Estimates for ideal, clean interfaces

estimated r2SCAN+rVV10 run on YPO4(100) [I41/amd]/K2PdCl6(111) [Fm-3m] stack finished: ideal work of separation (W_sep) = 0.6 J/m²
estimated r2SCAN+rVV10 run on PrCd(100) [Pm-3m]/KZnF3(100) [Pm-3m] stack (remark: this method failed a lab check: work of separation) finished: ideal work of separation (W_sep) = 2.46 J/m²
estimated r2SCAN+rVV10 run on WN(10-10) [P-6m2]/ZnIn2Te4(001) [I-4] stack (remark: this method failed a lab check: work of separation) finished: ideal work of separation (W_sep) = 0.42 J/m²
estimated r2SCAN+rVV10 run on ThTe(111) [Pm-3m]/PrH2(111) [Fm-3m] stack finished: ideal work of separation (W_sep) = 1.32 J/m²